CsCoTe2 (space group P63/mmc), (0001) surface / ML-r2SCAN+rVV10 / VBM depth below vacuum: 1.36 eV
(010) Na2PrIO6 surface (space group P21/c) / ML-r2SCAN (remark: 4f levels left out) / VBM depth below vacuum: 6.08 eV
(0001) MnVCl3 surface (space group R-3) / ML-r2SCAN+rVV10 / VBM depth below vacuum: 4.77 eV
(100) Ca2RhH5 surface (space group I4mm) / ML-r2SCAN+rVV10 / VBM depth below vacuum: 3.49 eV